YbMg$_5$Sn$_2$P$_2$Ru$_2$ (space group Immm) by ML-DFT (r2SCAN) => K$_0$ 79 GPa
BaPt$_6$As$_2$ (space group Pa$\bar{3}$) by ML-DFT (r2SCAN) => K$_0$ 151 GPa
Zn$_3$InGa$_2$Te$_3$As$_3$ (space group R3m) by ML-r2SCAN+rVV10 => mean κ$_{lat}$ at 300 K with no phonon–isotope scattering (r2SCAN phonon BTE) 10 W/(m·K)
film of Th$_3$N$_4$ (0001) on Li$_2$CN$_2$ (101) by ML-r2SCAN+rVV10 with HSE06 band edges => valence band step from Li$_2$CN$_2$ to Th$_3$N$_4$ 1.3 eV